# Machine-learning estimates for materials that may not exist (not calculations)

Bi(0001) in contact with Y2Si2O7(110) by ML-r²SCAN+rVV10 with HSE06 band edges → ΦBn 3.09 eV
Sb(0001) in contact with CaWO4(112) by ML-r²SCAN+rVV10 with HSE06 band edges → ΦBn 1.41 eV
Fe(110) in contact with Li2O(110) by ML-r²SCAN+rVV10 with HSE06 band edges → ΦBn 3.13 eV
CuPd(110) on ZnTiO3(0001) (ilmenite structure) by ML-r²SCAN+rVV10 with HSE06 band edges → ΦBn 2.31 eV
Ni(111) in contact with LaAlO3(10−10) by ML-r²SCAN+rVV10 with HSE06 band edges → ΦBn 2.02 eV
Ag(111) on La2SiO5(−101) (X1 oxyorthosilicate structure) by ML-r²SCAN+rVV10 with HSE06 band edges → ΦBn 2.97 eV
Cu(001) in contact with Zr-terminated CaZrO3(010) by ML-r²SCAN+rVV10 with HSE06 band edges → ΦBn 2.17 eV
Mo(110) in contact with corundum-type In2O3(11−20) by ML-r²SCAN+rVV10 with HSE06 band edges → ΦBn -0.74 eV
Pd(111) in contact with B2O3(01−11) by ML-r²SCAN+rVV10 with HSE06 band edges → ΦBn 3.77 eV
Cd(0001) in contact with HfGeO4(001) by ML-r²SCAN+rVV10 with HSE06 band edges → ΦBn 1.26 eV
Cu(001) in contact with ThO2(111) by ML-r²SCAN+rVV10 with HSE06 band edges → ΦBn 2.36 eV
Au(001) in contact with BiOCl(001) by ML-r²SCAN+rVV10 with HSE06 band edges → ΦBn 0.23 eV